At the ML-r2SCAN+rVV10 with HSE06 band edges level, Pt(111) on CuAlO2(01−12) (delafossite structure) shows a ΦBn of 2.2 eV. At the ML-r2SCAN+rVV10 level, a-Si0.67Zr0.14Al0.12Mg0.07O1.181N0.459 (remark: a learned potential made the glass) shows a Young's modulus of 122 GPa. At the ML-DFT-r2SCAN level, Y2Zn3In3 [Pmmm] shows an ωp of 5.3 eV. According to ML-DFT-r2SCAN, LaCu on amorphous HfO2 (remark: a learned potential made the glass) has a rigid work of separation of 3.0 J m⁻². At the ML-r2SCAN with HSE06's shift level, amorphous 64.1SiO2–28.2Al2O3–7.7ZrO2 (mol%) (remark: a learned potential made the glass; this method failed a lab check) shows a predicted Tauc gap of 5.8 eV. According to ML-r2SCAN+rVV10 with HSE06 band edges, AlN(11-20) covered by Au(110) (remark: this method failed a lab check) has a ΦBn of 3.2 eV. According to ML-HSE06+SOC, the InAs1−xPx (x = 0.5)/InxGa1−xAs (x = 0.75) interface, strained to InP (001) (remark: this method failed a lab check) has a conduction band step from InAs0.5P0.5 to In0.75Ga0.25As of -0.2 eV. According to ML-DFT-r2SCAN, ZnO(0001) with a V3Si overlayer has an areal energy density of the interface of -1.1 J m⁻². At the ML-DFT-r2SCAN level, the (10-1) face of TlSrBS3 [P21/c] shows an E_vac − E_VBM of 5.0 eV. At the ML-DFT-r2SCAN level, Rb2BiCl5 [Pnma] shows an electronic part of the relative permittivity at the r²SCAN level of 3.1. At the ML-DFT-r2SCAN level, a neutral missing palladium atom (v_Pd) in TaPd3 [Pm-3m] (Pd-rich) shows a ΔEf of 1.3 eV. At the ML-r2SCAN+U level, Zn3MnFe8O16 [P-4m2] (at 300 K) shows a phonon thermal conductivity of the isotopically pure crystal of 19 W/(m K). At the ML-r2SCAN+rVV10 level, bilayer SrCl2O4 (remark: this method failed a lab check) shows a separation energy per unit area of 0.32 J m⁻². According to ML-DFT-r2SCAN, the (001) face of Tl2CeAcS4 [P2/m] (from the bulk band edges) has an E_vac − E_VBM of 3.6 eV. According to ML-r2SCAN+rVV10 with HSE06 band edges, LaNbO4(110) covered by Ta3B2(100) (remark: this method failed a lab check) has a ΦBn of 1.0 eV. According to ML-DFT-r2SCAN, the (102) face of Li5AlSe4 [P-42m] has an E_vac − E_VBM of 5.3 eV. According to ML-DFT-HSE06, the (001) face of GaSbSe3 [Pnma] (from the bulk band edges) has an E_vac − E_VBM of 5.8 eV. According to ML-DFT-HSE06, BaCu3O4 [Pm-3n] has a predicted energy band gap of 2.0 eV. At the ML-r2SCAN+rVV10 level, ML BiOBr contacted by CoSi2(110) shows an unrelaxed W_sep of 0.3 J m⁻². According to ML-HSE06+D3, SrSe2 [Cmce] has a formation energy per atom of -1.5 eV atom⁻¹. At the ML-r2SCAN+rVV10 level, a-Hf0.63La0.25Al0.12O1.556N0.173 (remark: a learned potential made the glass) shows a Young's modulus of 124 GPa. According to ML-r2SCAN with HSE06's shift, amorphous 43HfO2–21.5Ta2O5–12.8Bi2O3–22.8ZrO2 (mol%) (remark: a learned potential made the glass; this method failed a lab check) has a predicted Tauc gap of 4.4 eV. According to an ML model of the study of a defect (r2SCAN+rVV10, against HSE06's band edges), Ge on As's site in CdSiAs2 [I-42d] (remark: further charges may be stable) has a ΔEf of the defect at midgap under optimal growth conditions for its formation of 0.7 eV. At the ML-r2SCAN+rVV10 level, the Mo5Ge3(110)/BaMg2Sb2(0001) interface (remark: this method failed a lab check) shows a work of separation per unit area of 1.7 J m⁻².